Estimates for ideal, clean interfaces

YbIn(110)/zirconium monogermanide (010) junction; ML-predicted r2SCAN+rVV10; work of separation: 1.95 J/m²
Pm-3m PdCu3(111) on Im-3m Fe(100); ML-predicted r2SCAN+rVV10; work of separation: 3.15 J/m²